- Ca2Ge3O8 (P-3, no. 147): ML-DFT (r2SCAN) formation energy -2.36 eV/atom
- Ba10La6Mo3RuO29 (P31c): ML-r2SCANh formation energy -3.01 eV/atom
- Ca2LaNi9 (R-3m): ML-DFT (r2SCAN) formation energy -0.16 eV/atom
- ReCs2Br2Cl4 (I4/mmm, no. 139): ML-r2SCAN+rVV10 formation energy -1.57 eV/atom
- Ta5C3N3 (P-31m): ML-DFT (r2SCAN) formation energy -0.87 eV/atom
- Hg3Cs2Br8 (C2/m, no. 12): ML-r2SCAN+rVV10 formation energy -1.02 eV/atom
- Ni2FeGe3 (Pnma, no. 62): ML-DFT (r2SCAN) formation energy -0.14 eV/atom
- Sn2Cs3O (P31m, no. 157): ML-r2SCAN+rVV10 formation energy -0.83 eV/atom